Machine-learning estimates, not calculations

surrogate r2SCAN+rVV10 predicts that P-421c Pd4Se(100) on Pa-3 CuS2(110) has a work of separation W_sep of 2.38 J/m².